# Predictions of a model fitted to DFT for known or invented materials

With ML-r²SCAN with HSE06 band edges, we obtain for WGe2 on AlSb(001) (remark: this method failed a lab check) a p-type Schottky barrier of 0.61 eV.

Calculations on CaCoF₄ [Cc, No. 9] with ML-PBEsol+U yield an ionic dielectric constant ε_ion of 5.4.

Calculations on Ba3TeSe2 [Immm] with ML-r²SCAN+rVV10 and r²SCAN yield a band strength A of the most intense IR absorption of 261 km/mol.

With ML-r2SCAN, we obtain for UO3 [Pbcm] a predicted direct gap Eg,dir with spin-orbit coupling included of 1.69 eV.

With ML-r2SCAN, we obtain for Sc3Au2Zn7 [R-3m] an rms electron group velocity at EF of 4.63 ×10⁵ m/s.

With ML-r²SCAN+rVV10, we obtain for Y2CdTe4 [C2/m] a mh* (DOS) of 0.76 m_e.

Calculations on a substitutional vanadium impurity at the P site in MgZnSi₂P₄ [I4̄, No. 82] with ML-r²SCAN, against HSE06's band edges yield a depth of the deepest CTL from the closest band edge of 0.73 eV.

With ML-r2SCAN, we obtain for LaH₃ [P6₃cm, No. 185] an elastic stiffness constant C33 of 131 GPa.